junction between In₀.₅Ga₀.₅As₀.₅₆₂₅Sb₀.₄₃₇₅ and In₀.₆₂₅Al₀.₃₇₅As₀.₈₇₅Sb₀.₁₂₅ grown on GaSb(001); ML-HSE06+SOC (remark: this method failed a lab check); band offset VBM(In₀.₅Ga₀.₅As₀.₅₆₂₅Sb₀.₄₃₇₅) − VBM(In₀.₆₂₅Al₀.₃₇₅As₀.₈₇₅Sb₀.₁₂₅) 0.3 eV
junction between AlₓGa₁₋ₓP (x = 0.6875) and AlP grown on AlP₀.₅₆₂₅Sb₀.₄₃₇₅(001); ML-HSE06+SOC (remark: this method failed a lab check); band offset VBM(Al₀.₆₈₇₅Ga₀.₃₁₂₅P) − VBM(AlP) 0.2 eV
junction between Ge and Si₁₋ₓGeₓ (x = 0.125) grown on Si(001); ML-HSE06+SOC (remark: this method failed a lab check); band offset VBM(Ge) − VBM(Si₀.₈₇₅Ge₀.₁₂₅) 0.9 eV
Al0.9375Ga0.0625As0.4375Sb0.5625/AlAs on GaAs(001); ML-HSE06+SOC (remark: this method failed a lab check); band offset VBM(Al₀.₉₃₇₅Ga₀.₀₆₂₅As₀.₄₃₇₅Sb₀.₅₆₂₅) − VBM(AlAs) 0.9 eV
InAs/Al0.4375Ga0.5625As0.125Sb0.875 on GaSb(110); ML-HSE06+SOC (remark: this method failed a lab check); band offset VBM(InAs) − VBM(Al₀.₄₃₇₅Ga₀.₅₆₂₅As₀.₁₂₅Sb₀.₈₇₅) -0.4 eV
junction between Si₁₋ₓGeₓ (x = 0.03125) and Si₁₋ₓGeₓ (x = 0.28125) grown on Si₀.₅Ge₀.₅(001); ML-HSE06+SOC (remark: this method failed a lab check); band offset VBM(Si₀.₉₆₈₇₅Ge₀.₀₃₁₂₅) − VBM(Si₀.₇₁₈₇₅Ge₀.₂₈₁₂₅) -0.1 eV
AlAs0.25Sb0.75/In0.4375Ga0.5625As0.8125Sb0.1875 on ZnTe(110); ML-HSE06+SOC (remark: this method failed a lab check); band offset VBM(AlAs₀.₂₅Sb₀.₇₅) − VBM(In₀.₄₃₇₅Ga₀.₅₆₂₅As₀.₈₁₂₅Sb₀.₁₈₇₅) -0.2 eV
GaP0.6875Sb0.3125/In0.25Al0.75P on In0.269Ga0.731As(110); ML-HSE06+SOC (remark: this method failed a lab check); band offset VBM(GaP₀.₆₈₇₅Sb₀.₃₁₂₅) − VBM(In₀.₂₅Al₀.₇₅P) 0.9 eV
junction between GaAs and ZnₓMg₁₋ₓSe (x = 0.6875) grown on InP(110); ML-HSE06+SOC (remark: this method failed a lab check); band offset VBM(GaAs) − VBM(Zn₀.₆₈₇₅Mg₀.₃₁₂₅Se) 1.3 eV
junction between GaAs₁₋ₓSbₓ (x = 0.75) and In₀.₅Ga₀.₅As₀.₁₂₅P₀.₈₇₅ grown on GaAs(110); ML-HSE06+SOC (remark: this method failed a lab check); band offset VBM(GaAs₀.₂₅Sb₀.₇₅) − VBM(In₀.₅Ga₀.₅As₀.₁₂₅P₀.₈₇₅) 1.3 eV
In0.9375Ga0.0625P/Al0.3125Ga0.6875P on InP(001); ML-HSE06+SOC (remark: this method failed a lab check); band offset VBM(In₀.₉₃₇₅Ga₀.₀₆₂₅P) − VBM(Al₀.₃₁₂₅Ga₀.₆₈₇₅P) -0.2 eV
junction between In₀.₄₃₇₅Ga₀.₅₆₂₅As₀.₄₃₇₅Sb₀.₅₆₂₅ and CdSe grown on Zn₀.₀₃Cd₀.₉₇S(001); ML-HSE06+SOC (remark: this method failed a lab check); band offset VBM(In₀.₄₃₇₅Ga₀.₅₆₂₅As₀.₄₃₇₅Sb₀.₅₆₂₅) − VBM(CdSe) 1.4 eV